non-crystalline Si0.11As0.17Te0.72 | an ML model of a learned potential | dens. 5.17 g/cm^3
amorphous Si52Y19Ta18Sc11 oxide | an ML model of a learned potential | dens. 3.99 g/cm^3